Surrogate-model predictions

Q: What does ML-HSE06 give for a single Mn atom replacing Zr directly beside a vacancy left by a missing O atom in HfZrO4 (Pc) (an ordered alloy) (remark: shallow levels aren't counted)?
A: The ε(+2/+1) measured down from the conduction band edge is 4.16 eV.

Task: estimate the surrogate HSE06 result for Mn at an interstitial site and Si at a site normally held by O on neighbouring sites in monoclinic ZrO2 (P21/c).
Answer: E_B (neutral) 1.9 eV

Task: estimate the surrogate HSE06 result for one Se atom in place of a host S atom in the first coordination shell of substitutional Ba on the W site in bulk 2H-WS2.
Answer: neutral-state association energy 0.21 eV

Task: estimate the ML-predicted HSE06 result for N on S's site next to a vacancy of S in zinc-blende ZnS.
Answer: charge-neutral pair binding energy 1.57 eV